Machine-learning estimates, not calculations

Task: estimate the surrogate r2SCAN+rVV10 result for SrAgP(10-12) with a CuAu(101) overlayer (remark: this method failed a lab check: work of separation).
Answer: work of separation 1.7 J m-2

Q: What does surrogate r2SCAN+rVV10 give for C2/m Sr2Ru3O10(10-1) on Fm-3m BaO(100) (remark: this method failed a lab check: work of separation)?
A: The work of separation is 0.9 J m-2.

Task: estimate the surrogate r2SCAN+rVV10 result for Fd-3m Bi2Ir2O7(100) on I41/amd WB(001).
Answer: work of separation 2.3 J m-2

Q: What does surrogate r2SCAN+rVV10 give for InGaO3(0001) with a LaInO3(001) overlayer?
A: The work of separation is 2.2 J m-2.

Q: What does surrogate r2SCAN+rVV10 give for V3B2(100) with a CuAu(001) overlayer?
A: The work of separation is 4.6 J m-2.

Task: estimate the surrogate r2SCAN+rVV10 result for tetragonal MoO2(001) with a Ta3Al2C(110) overlayer.
Answer: work of separation 3.2 J m-2

Task: estimate the surrogate r2SCAN+rVV10 result for P4/nmm InBi(001) on P63/mmc Ru(10-11).
Answer: work of separation 2.4 J m-2

Q: What does surrogate r2SCAN+rVV10 give for Zr(10-10) with a TaMoN(001) overlayer?
A: The work of separation is 2.8 J m-2.

Q: What does surrogate r2SCAN+rVV10 give for Ni3Sn4(20-1) with a Pt(110) overlayer?
A: The work of separation is 3.5 J m-2.

Q: What does surrogate r2SCAN+rVV10 give for I4/mmm TiGa3(112) on I41/amd Zr9S2(101)?
A: The work of separation is 3.2 J m-2.

Q: What does surrogate r2SCAN+rVV10 give for AgGaSe2(110) with a LaPd3(100) overlayer (remark: this method failed a lab check: work of separation)?
A: The work of separation is 1.7 J m-2.

Q: What does surrogate r2SCAN+rVV10 give for SrTa2O6(001) with a Co2MnAl(110) overlayer (remark: this method failed a lab check: work of separation)?
A: The work of separation is 1.3 J m-2.

Q: What does surrogate r2SCAN+rVV10 give for Pnma Sb2S3(100) on P4/nmm CaHCl(001)?
A: The work of separation is 0.2 J m-2.

Q: What does surrogate r2SCAN+rVV10 give for Co2FeGa(111) with a W2C(101) overlayer?
A: The work of separation is 5.2 J m-2.

Q: What does surrogate r2SCAN+rVV10 give for BaAgSb(0001) with a ZrIr3(111) overlayer (remark: this method failed a lab check: work of separation)?
A: The work of separation is 0.9 J m-2.

Q: What does surrogate r2SCAN+rVV10 give for hexagonal ZnS(0001)A [4H polytype] with a CsN3(100) overlayer?
A: The work of separation is 0.3 J m-2.

Task: estimate the surrogate r2SCAN+rVV10 result for Y2BiO2(103) with a MoC(10-10) overlayer.
Answer: work of separation 1.6 J m-2

Task: estimate the surrogate r2SCAN+rVV10 result for the interface between CuPd(110) and VSi2(11−21) (remark: this method has passed no lab check, and failed one on pairs that react).
Answer: work of separation 3.5 J m-2

Q: What does surrogate r2SCAN+rVV10 give for Te2O5(001) with a HfB2(0001) overlayer (remark: this method failed a lab check: work of separation)?
A: The work of separation is 4.1 J m-2.

Task: estimate the surrogate r2SCAN+rVV10 result for Ti3AlC2(0001) with a Cr3C2(001) overlayer.
Answer: work of separation 4.9 J m-2

Task: estimate the surrogate r2SCAN+rVV10 result for AgBr(100) with a LuRh2(100) overlayer (remark: this method failed a lab check: work of separation).
Answer: work of separation 2 J m-2

Q: What does surrogate r2SCAN+rVV10 give for CaAg(001) with an Os(10-11) overlayer?
A: The work of separation is 2.9 J m-2.

Task: estimate the surrogate r2SCAN+rVV10 result for monoclinic BiVO4(010) with a CuBS2(101) overlayer.
Answer: work of separation 0.7 J m-2

Task: estimate the surrogate r2SCAN+rVV10 result for Pm-3m HoMg(100) on Pnma Co2Si(001).
Answer: work of separation 3.6 J m-2

Task: estimate the surrogate r2SCAN+rVV10 result for BiTaO4(010) with a ScAlN2(100) [wurtzite (11-20)] overlayer.
Answer: work of separation 1.6 J m-2

Task: estimate the surrogate r2SCAN+rVV10 result for the interface between Co(0001) and Al2SiO5(101) (remark: this method failed a lab check: a work of adhesion's change between two substrates).
Answer: work of separation 1 J m-2

Q: What does surrogate r2SCAN+rVV10 give for SiO2(110) [I-42d] with a TmMg(110) overlayer (remark: this method failed a lab check: work of separation)?
A: The work of separation is 2.8 J m-2.

Task: estimate the surrogate r2SCAN+rVV10 result for NaAlF4(010) with an Ag2MoO4(110) overlayer.
Answer: work of separation 0.5 J m-2

Q: What does surrogate r2SCAN+rVV10 give for VIr3(100) with a Nb3Si2(111) overlayer?
A: The work of separation is 5.1 J m-2.

Task: estimate the surrogate r2SCAN+rVV10 result for the interface between Be(0001) and Y2Si2O7(110) (remark: this method failed a lab check: a work of adhesion's change between two substrates).
Answer: work of separation 0.9 J m-2

Q: What does surrogate r2SCAN+rVV10 give for ZrSiSe(001) with a CoGe2(201) overlayer?
A: The work of separation is 0.5 J m-2.

Q: What does surrogate r2SCAN+rVV10 give for Pt(100) with an YAg(110) overlayer?
A: The work of separation is 4.6 J m-2.